Surrogate-model predictions

## L10 NbIr(110) with an orthorhombic NbB(010) overlayer
estimated r²SCAN+rVV10 results
work of separation: 5.11 J/m²

## β-ThCl₄(101) with a tetragonal Sr₂Nb₅O₉(001) overlayer
estimated r²SCAN+rVV10 results
remark: this method failed a lab check: work of separation
work of separation: 0.94 J/m²

## cubic NaBr(110) with a TiSi₂(010) [Cmcm] overlayer
estimated r²SCAN+rVV10 results
remark: this method failed a lab check: work of separation
work of separation: 0.71 J/m²

## Fm-3m NbC(100) on P63mc KSnAs(10-10)
estimated r²SCAN+rVV10 results
remark: this method failed a lab check: work of separation
work of separation: 0.76 J/m²

## R-3m KLaTe2(10-14) on Fddd RuGa2(111)
estimated r²SCAN+rVV10 results
work of separation: 0.73 J/m²

## tetragonal TaP(001) with an orthorhombic CaAg(001) overlayer
estimated r²SCAN+rVV10 results
work of separation: 2.5 J/m²

## Pd(111) on Ta-ended TaB2(0001) (aluminium diboride structure)
estimated r²SCAN+rVV10 results
remark: this method has passed no lab check, and failed one on pairs that react
work of separation: 5.53 J/m²

## I-43d Cu15Si4(110) on Pm-3m MgAu(110)
estimated r²SCAN+rVV10 results
work of separation: 2.48 J/m²

## cubic RbF(100) with a tetragonal Cr₅B₃(001) overlayer
estimated r²SCAN+rVV10 results
remark: this method failed a lab check: work of separation
work of separation: 0.43 J/m²

## tetragonal BaTiO₃(100) with a tetragonal MnF₂(100) overlayer
estimated r²SCAN+rVV10 results
work of separation: 0.79 J/m²

## Pb(001) on YB2(10−11) (aluminium diboride structure)
estimated r²SCAN+rVV10 results
remark: this method has passed no lab check, and failed one on pairs that react
work of separation: 1.43 J/m²

## cubic LaMg₂(111) with an orthorhombic YGe₃(001) overlayer
estimated r²SCAN+rVV10 results
work of separation: 2.21 J/m²

## C40 NbGe₂(0001) with a CsCl-type NdZn(111) overlayer
estimated r²SCAN+rVV10 results
work of separation: 2.92 J/m²

## Fd-3m YNi2(110) on P42/n Nb3Si(110)
estimated r²SCAN+rVV10 results
work of separation: 4.28 J/m²

## hexagonal AlN(101̄0) with a cubic CoSi(110) overlayer
estimated r²SCAN+rVV10 results
remark: this method failed a lab check: work of separation
work of separation: 1.82 J/m²

## monoclinic ZrS₃(001) with a face-centered cubic Ag(100) overlayer
estimated r²SCAN+rVV10 results
remark: this method failed a lab check: work of separation
work of separation: 0.69 J/m²